| Formula | Symmetry | Theory | Modulus of rigidity (G) [GPa] |
|---|---|---|---|
| ScY2Li3S6 | C2/m, no. 12 | ML-r²SCAN+rVV10 | 35.6 |